Estimates, from a fitted model

Each compound, then its ML-estimated Poissons ratio
Co4Nb5, 0.31
IrSi2, 0.38
Mn2FeB2, 0.23
Ta0.08Nb0.92C, 0.22
Zr3H7N9Te, 0.29
SrH2O2 (P-3m1), 0.24
BGe2, 0.21
Ti4BrN3, 0.25